All results below come from a machine-learned surrogate that estimates what the named method would give; none is a calculation or measurement. Some random noise has been added.

Entry for one O atom in an interstitial position added to the vacancy-dopant cluster Si4V in Ge: surrogate HSE06 neutral-interstitial binding energy = 2.5 eV.
The surrogate HSE06 functional places the binding energy for an extra Al atom between lattice sites and a vacant Si site on neighbouring sites in SiGe (F-43m) (remark: all defects neutral) at 4.54 eV.
Question: For P occupying one Ge site immediately neighbouring the Co-on-Si substitution in SiGe (remark: all defects neutral), what is the pair binding energy in surrogate HSE06? Answer: about 1.83 eV.
The surrogate HSE06 result for the binding energy of Ge (Fd-3m) with the Mn interstitial sitting right next to Ti at a site normally held by Ge (remark: all defects neutral) is 2.84 eV.
We consider SiGe with the O_Ge substitutional defect sitting right next to Au at an interstitial site, for which the surrogate HSE06 pair binding strength (energy by which the neutral pair lies below its separate neutral constituents) is 2.7 eV.
With the surrogate HSE06 functional, the complex binding energy (sum of the two neutral formation energies minus that of the neutral pair) for the first-neighbour pair formed by the Ge monovacancy and Ba substituting for Si in SiGe, ordered as zinc blende (the real alloy is random) works out to about 3.0 eV.
In the surrogate HSE06 description of a defect pair in SiGe, ordered as zinc blende (the real alloy is random) with substitutional Al on the Si site next to the Li-on-Si substitution, the pair binding strength (energy by which the neutral pair lies below its separate neutral constituents) is 0.5 eV.
